| Crystal | Symmetry | System | Theory | Remark | Result |
|---|---|---|---|---|---|
| bcc Mo | - | dilute solid solution of rhodium | ML-r²SCAN | - | E_sol relative to the pure solute element 0.60 eV |
| glassy Se38Te35Ge27 | - | - | ML-r²SCAN | a learned potential made the glass | static dielectric constant ε0 14.1 |
| monoclinic Hf3RhAs5(110) | Pm | - | an ML model of the study of adsorption in HSE06+D4 (starting from r2SCAN's structures) | - | HSE06+D4 adsorption energy of sulfur -1.71 eV |
| Pt(111) on BN(0001) (layered boron nitride structure) | - | - | ML-r2SCAN+rVV10 with HSE06 band edges | - | n-type SBH 4.15 eV |